Surrogate-model predictions

| crystal | symmetry | case | functional | migration barrier [eV] |
|---|---|---|---|---|
| HfO2 | P21/c | Ag migration by the interstitial mechanism, monoclinic, charge 0 | ML-r2SCAN | 1.86 |